# Surrogate-model predictions for real and hypothetical materials (not calculations)

[ML-r2SCAN+U shifted to the HSE06 gap] RbLi2Ni2F7 in I4/mmm: threshold energy for direct absorption of 10 per micrometer = 7.1 eV
[ML-r2SCAN shifted to the HSE06 gap] Ca4O9Sb2 in P-3c1, no. 165: threshold energy for direct absorption of 10 per micrometer = 5.7 eV
[ML-r2SCAN shifted to the HSE06 gap] HfO10Sr6Ti in Pmn21, no. 31: threshold energy for direct absorption of 10 per micrometer = 5.4 eV
[ML-r2SCAN shifted to the HSE06 gap] Li5Nb5O18W in P3, no. 143: threshold energy for direct absorption of 10 per micrometer = 5.1 eV